These calculated values have been blurred a little, so none is exact.

With approximate DFT (r2SCAN), the 3D migration barrier for migration of the Sn_Zn–V_Zn pair in zincblende zinc(II) sulfide (F-43m, no. 216, neutral) is 1.27 eV.
For Ta migration by the interstitial mechanism in Sc2O3 (Ia-3, bixbyite, charge +5) (remark: r2SCAN's barrier changed by -0.33 eV from the smaller supercell to the larger, so it may not be converged in the cell's size), the 3D migration barrier expected from approximate DFT (r2SCAN) is about 3.74 eV.
Approximate hybrid DFT (HSE06) | migration of the La interstitial in zincblende gallium(III) antimonide (F-43m, no. 216, +3 charge state) | 3D migration barrier | 2.0 eV
For migration of the Sn interstitial in ordered zincblende SiGe (F-43m, no. 216, neutral), we find the approximate DFT (r2SCAN) 3D migration barrier to be 1.1 eV.
